Learned estimates of DFT results for real and hypothetical materials (not simulated directly).

Calculations on amorphous Si16Ge6Te37S41 with ML-r²SCAN+rVV10 (remark: a learned potential made the glass) yield a density of 3.6 g/cm³. Calculations on a (102) slab of erbium yttrium antimonide Er2YSb in #123 with ML-RPBE yield an adsorption energy of O by RPBE of -3.5 eV. Calculations on ordered SrSn1.5Ge2.5O8 in #148 with ML-r²SCAN yield a bulk modulus of 75 GPa. Calculations on Mg(XeF2)2(BF4)2 in #43 with ML-r²SCAN+rVV10 yield a formation energy of -2.4 eV per atom. Calculations on CrMn2AsN in #140 with ML-r²SCAN yield a predicted band gap of 0.0 eV. Calculations on ScZrSbP in #123 with ML-r²SCAN yield a bulk modulus of 99 GPa. With ML-r²SCAN, we obtain for Li6Ba8Mg2NF23 in Imm2 a shear modulus of 41 GPa. With ML-r²SCAN, we obtain for a (101)-oriented Y7Sc7NiCl2O22 surface in #164 (from the bulk band edges) an ionization energy of 5.8 eV. Calculations on the rubidium scandium selenide RbScSe2 in #166 with ML-r²SCAN and r²SCAN+rVV10 yield an electronic permittivity of 5.7. With ML-r²SCAN, we obtain for FeAsP in #19 a predicted band gap of 0.7 eV. With ML-r²SCAN, we obtain for a neutral Si vacancy in Al2SiN3 in Pnnm (Si-rich) a formation energy of 4.4 eV. With ML-r²SCAN, we obtain for the scandium palladium silicide Sc2PdSi in #11 a bulk modulus of 105 GPa. With ML-r²SCAN, we obtain for a (100)-oriented AlSbSe surface in #198 an adsorption energy of O by r2SCAN of -0.6 eV. With ML-r²SCAN, we obtain for LaGa2 on α-Ga2O3(11-20) an interface energy of -1.2 J/m². With ML-HSE, we obtain for a substitutional germanium impurity at the selenium site in AgGa2AsSe2 in #119 (remark: further charges may be stable) a transition level above valence band (0/-1) of 0.8 eV. Calculations on amorphous 92TiO2-8TeO2 (mol%) with ML-r²SCAN+rVV10 (remark: a learned potential made the glass) yield a formation energy of -3.1 eV/atom.